Machine-learning estimates, not calculations

{"compound": "rhombohedral Ga2O3 (10-11) on LaN (100)", "method": "surrogate r2SCAN+rVV10", "interfacial work of separation [J m⁻²]": 1.75}
{"compound": "LaPb3 (100) on TiAlN2 (001) [rock salt (100)]", "method": "surrogate r2SCAN+rVV10", "interfacial work of separation [J m⁻²]": 1.35}
{"compound": "Pb (111) on Sr3P2O8 (0001)", "method": "surrogate r2SCAN+rVV10", "remark": "this method failed a lab check: work of separation", "interfacial work of separation [J m⁻²]": 0.34}
{"compound": "Nb(110) on Sc-ended ScB2(0001) (aluminium diboride structure)", "method": "surrogate r2SCAN+rVV10", "remark": "this method has passed no lab check, and failed one on pairs that react", "interfacial work of separation [J m⁻²]": 3.33}